Rough figures, taken from calculations and perturbed at random

Within approximate HSE, Ca on the Hf site complexed with an O-site vacancy in m-hafnium oxide (remark: at or just beyond a band edge in HSE06) is found to have a (2-/3-) triple acceptor level above the valence band of 5.57 eV.